Estimates, from a fitted model

Columns: ML-estimated melting temperature [K]; ML-estimated Young modulus [gigapascals]; ML-estimated thermal conductivity k [W/(m K)]
S3Sm [#63] = 1412 76 2.6
BiSe6Tl9 = 800 32.5 0.37
CeTiTm = 1208 56 6.8
AuRh = 1589 158 58
Cu2Hf = 1439 138 24
V5Ga3 = 1597 196 6.0
Br6Cs2Ir [#225] = 777 14.6 0.57
H4Li4Os [#87] = 928 79 7.5
Se7Sn2 = 799 38.2 1.5
Tl3Fe2F9 = 804 39.2 1.4
I6PdSi = 508 15.0 0.9
Nd26In9Sb8 = 1668 84 6.2
As2O7Pt = 1152 132 13
Hf2MoO7 = 1940 187 2.8
PdY = 1695 85 48
Gd2Ir2S7 = 1707 127 4.1
CaNa2O7Se2Sn = 1168 72 1.5
CoGa9Ti15 = 1671 172 4.2
NaSeSiN = 1144 68 3.4
Ge2Tl = 569 41.8 12
Rb1.49Cs0.51TeBr6 = 927 17.3 0.40
Bi2Rb3SSe = 879 22.0 0.48
Co2Rh5 [#139] = 1789 315 90
CrErLu3Pb6 = 1323 71 9